According to ML-DFT-r2SCAN, a (100) slab of LiSc2NbN4 (Fmm2, #42) has a valence band maximum below the vacuum level of 4.23 eV. According to ML-DFT-r2SCAN, a (010) slab of Cs2RbAlSb2 (Ibam, #72) has a valence band maximum below the vacuum level of 1.79 eV.